## rhombohedral B6As(0001)/cubic C(100) heterostructure
ML-r²SCAN+rVV10 with HSE06 band edges results
valence offset (film less substrate): -0.87 eV

## MgZn4Si3 (space group P4/mmm)
ML-r²SCAN results
shear modulus: 23.3 GPa